Machine-learning estimates, not calculations

{"formula": "orthorhombic NiB(111) on cubic NaCl(110)", "xc": "ML-r2SCAN+rVV10", "remark": "this method failed a lab check: work of separation", "work of separation [J/m²]": 0.44}
{"formula": "Im-3m Nb(100) on I4/mmm TiAl3(101)", "xc": "ML-r2SCAN+rVV10", "work of separation [J/m²]": 3.83}
{"formula": "cubic Cu(100) on HfO2(210) (Pca21)", "xc": "ML-r2SCAN+rVV10", "remark": "this method failed a lab check: work of separation", "work of separation [J/m²]": 1.22}
{"formula": "Zr(0001)/Si-terminated La2SiO5(010) (X1 oxyorthosilicate structure)", "xc": "ML-r2SCAN+rVV10", "remark": "this method failed a lab check: a work of adhesion's change between two substrates", "work of separation [J/m²]": 1.61}
{"formula": "cubic Ni3Si(111) on cubic Li2Se(111)", "xc": "ML-r2SCAN+rVV10", "remark": "this method failed a lab check: work of separation", "work of separation [J/m²]": 0.76}
{"formula": "cubic Na(100) on hexagonal NiAs(10-10)", "xc": "ML-r2SCAN+rVV10", "work of separation [J/m²]": 1.46}
{"formula": "I4/mcm W5Si3(110) on Fm-3m Rb2PtCl6(110)", "xc": "ML-r2SCAN+rVV10", "remark": "this method failed a lab check: work of separation", "work of separation [J/m²]": 1.12}
{"formula": "cubic PrH2(110) on cubic K2Te(111)", "xc": "ML-r2SCAN+rVV10", "remark": "this method failed a lab check: work of separation", "work of separation [J/m²]": 0.39}
{"formula": "tetragonal Pd4S(001) on cubic TaN(100)", "xc": "ML-r2SCAN+rVV10", "work of separation [J/m²]": 2.95}
{"formula": "cubic GaAs(110) on cubic Ba2MgWO6(110)", "xc": "ML-r2SCAN+rVV10", "work of separation [J/m²]": 0.74}
{"formula": "orthorhombic Ta5B6(010) on tetragonal RuO2(110)", "xc": "ML-r2SCAN+rVV10", "work of separation [J/m²]": 3.57}
{"formula": "tetragonal Sr2Nb5O9(001) on tetragonal HfO2(001)", "xc": "ML-r2SCAN+rVV10", "remark": "this method failed a lab check: work of separation", "work of separation [J/m²]": 1.54}
{"formula": "tetragonal Pa(110) on GaSe(0001) (P-6m2)", "xc": "ML-r2SCAN+rVV10", "remark": "this method failed a lab check: work of separation", "work of separation [J/m²]": 0.99}
{"formula": "Fd-3m LiZn(110) on P63/mmc Ru(0001)", "xc": "ML-r2SCAN+rVV10", "work of separation [J/m²]": 3.62}
{"formula": "Fm-3m Ac(111) on Pm-3m Ni3Si(110)", "xc": "ML-r2SCAN+rVV10", "work of separation [J/m²]": 3.8}
{"formula": "trigonal Zr5Te6(11-20) on tetragonal Pt2Si(101)", "xc": "ML-r2SCAN+rVV10", "work of separation [J/m²]": 2.34}